Estimates, from a fitted model

Columns: ML-estimated band gap E_g [electron volts]; ML-estimated dielectric constant; ML-estimated formation enthalpy [eV atom⁻¹]; ML-estimated thermal conductivity [W m⁻¹ K⁻¹]
O₆TeYb₂, 3.93, 15, -2.7, 4.81
Al13Ag3O21, 4.90, 9, -3.0, 5.2
Cd₂N₃Ta, 1.94, 21, -0.42, 4.96
B3KP2Se10, 2.52, 9, -0.36, 1.41
Ga₂Cu₀.₉₄Ag₀.₀₆Se₄, 1.49, 10, -0.63, 2.42
LiNb₃O₁₂Y₄, 1.83, 19, -3.4, 1.97
Zr₀.₉₇Ti₀.₀₃O₂, 4.87, 26, -3.8, 5.4
Cu₃PS₃.₈₈Se₀.₁₂, 2.28, 9, -0.36, 2.08
S₃ScSm, 1.98, 21, -2.3, 1.54
SbGe0.5Te0.5I, 1.01, 32, -0.21, 0.58
TbMoB4, 0.36, 30, -0.68, 14.5
Hf₀.₃Sn₀.₇O₂, 4.31, 15, -2.5, 28.4
GeP2Se3S3, 2.23, 8, -0.27, 1.97
Ba0.99Sr0.01O, 4.27, 51, -2.9, 1.90
Cl₂₀Ho₃IRb₁₀, 5.00, 6.1, -2.3, 0.58
CuK₂P, 1.51, 12, -0.42, 1.82
CeK₀.₈Rb₀.₂Se₄ [No. 125], 1.53, 11, -1.4, 0.99
CdTe₀.₈O₀.₂, 1.07, 12, -0.60, 1.36
CsAl0.13Ga0.87O2, 4.86, 10, -2.2, 1.96
KNdH₂CN₂O₇, 4.22, 6.7, -1.4, 1.12
Cu1.99Ag0.01S, 2.09, 14, -0.27, 0.96
Rb₂AgBiBr₀.₃₅I₅.₆₅, 1.82, 13, -0.9, 0.273
Ba₃Ge₂K₂Se₈, 2.47, 11, -1.5, 0.72
Ga₄Se₁₀Sr₅, 2.26, 11, -1.6, 0.88
KSnI3, 1.87, 18, -1.0, 0.370
CuEuS₃Y [No. 63], 1.92, 14, -1.9, 1.49
Ba2V2Se2O11, 3.08, 11, -2.2, 1.79
BaMg5Sb4, 0.75, 19, -0.68, 2.23
NaCaTbF6, 10.41, 8, -4.1, 2.94
F₁₂Ge₂Li₃Na₃, 6.81, 6.7, -2.9, 1.85
Ag₁.₉Co₀.₁O, 1.50, 10, -0.24, 1.44
GaP₀.₈₇Sb₀.₁₃, 1.87, 12, -0.46, 18.8